ML estimates for real and hypothetical materials

Ga₂SiSe₃ (No. 6) was studied in ML-HSE06, where its estimated bandgap energy equals 1.5 eV.

Within ML-HSE06, ThSr₄O₄N (No. 65) is found to have an estimated bandgap energy of 0.0 eV.

NbLa₄S₆O₂₆ (No. 57) was studied in ML-HSE06, where its estimated bandgap energy equals 2.2 eV.

TmNi₂O₆Sb (No. 36) was studied in ML-DD-r2SCANH with spin-orbit coupling (remark: 4f levels left out), where its estimated bandgap energy equals 3.8 eV.

K₃OsNb₂O₁₂Sc₂ (No. 25) was studied in ML-HSE06, where its estimated bandgap energy equals 1.8 eV.

Within ML-HSE06, LuRb₃F₆ (No. 12) is found to have an estimated bandgap energy of 7.5 eV.

C₂₈H₄₀Cl₄N₂Nb (No. 1) was studied in ML-HSE06, where its estimated bandgap energy equals 2.4 eV.

Within ML-HSE06, Ta₃RuS₆ (No. 182) is found to have an estimated bandgap energy of 0.0 eV.

Within ML-HSE06, Gd3Bi14PtI6Br16 (P-1) is found to have an estimated bandgap energy of 0.9 eV.

HfIn₂NiC₂O₄F₁₂ (No. 14) was studied in ML-HSE06, where its estimated bandgap energy equals 5.5 eV.

Within ML-HSEsol, ordered Ag₄Hf₀.₈₇₅Ti₀.₁₂₅Te₄ (No. 121) is found to have an estimated bandgap energy of 1.6 eV.

Within ML-HSE06, SiOF₂ (No. 63) is found to have an estimated bandgap energy of 8.5 eV.

Within ML-HSE06, CN (No. 164) is found to have an estimated bandgap energy of 4.0 eV.

HfCu₂CdO₄ (No. 15) was studied in ML-HSE06, where its estimated bandgap energy equals 2.6 eV.

Within ML-HSE06 with spin-orbit coupling, Cu₃GeO₄ (No. 10) is found to have an estimated bandgap energy of 2.0 eV.

Ra₃S₂O₉ (No. 194) was studied in ML-G0W0 with spin-orbit coupling, where its estimated bandgap energy equals 6.8 eV.

Within ML-HSE06, In₂TlP₃ (No. 36) is found to have an estimated bandgap energy of 1.0 eV.

ZnSbCl₇ (No. 15) was studied in ML-HSE06, where its estimated bandgap energy equals 2.8 eV.

Within ML-G0W0 with spin-orbit coupling, Cs22Ag7AsSeS19 (R-3c) is found to have an estimated bandgap energy of 2.9 eV.

FePuLi₂F₉ (No. 14) was studied in ML-HSE06, where its estimated bandgap energy equals 3.7 eV.

Within ML-HSE06, Ca₂BSbTe₄F₂ (No. 8) is found to have an estimated bandgap energy of 0.9 eV.

Within ML-HSE06, Si2Ge4H9S3N3 (C2) is found to have an estimated bandgap energy of 3.7 eV.

Within ML-HSE06, ZnKCsFrF₆ (No. 55) is found to have an estimated bandgap energy of 0.3 eV.

Within ML-G0W0 with spin-orbit coupling, Hf₃Ca₂S₈ (No. 55) is found to have an estimated bandgap energy of 2.7 eV.